Surrogate-model predictions

ML-estimated HSE06 predicts that Sr on the Zr sublattice and an extra O atom between lattice sites side by side in monoclinic ZrO2 has a binding energy of the neutral pair of 1.5 eV.